Q: What does ML-hybrid DFT (HSE06) give for amorphous Si–Ta–O–N (25.1 at.% Si, 10.2 at.% Ta, 42.7 at.% O and 22 at.% N) (remark: a learned potential made the glass)?
A: The predicted gap with tail states is 3.30 eV.

Task: estimate the ML-DFT (r2SCAN) result for amorphous Si65Ta35 oxynitride with 40% N (remark: a learned potential made the glass).
Answer: predicted gap with tail states 2.35 eV

Task: estimate the ML-hybrid DFT (HSE06) result for amorphous Si–Al–Y–O (15.8 at.% Si, 14 at.% Al, 7 at.% Y and 63.2 at.% O) (remark: a learned potential made the glass).
Answer: predicted gap with tail states 5.68 eV

Q: What does ML-hybrid DFT (HSE06) give for amorphous AlGeSe (atomic ratio Al:Ge:Se = 11:24:65) (remark: a learned potential made the glass)?
A: The predicted electronic gap not counting tail states is 2.32 eV.

Task: estimate the ML-hybrid DFT (HSE06) result for amorphous AsSbTe (atomic ratio As:Sb:Te = 5:3:92) (remark: a learned potential made the glass).
Answer: predicted electronic gap not counting tail states 1.09 eV

Task: estimate the ML-hybrid DFT (HSE06) result for amorphous Se55Al45 oxide (remark: a learned potential made the glass).
Answer: predicted gap with tail states 4.63 eV

Task: estimate the ML-r2SCAN+D3 result for amorphous As24Sb28Se48 (remark: a learned potential made the glass).
Answer: predicted electronic gap not counting tail states 1.41 eV

Task: estimate the ML-r2SCAN+D3 result for amorphous Ge27Se73 (remark: a learned potential made the glass).
Answer: predicted electronic gap not counting tail states 1.77 eV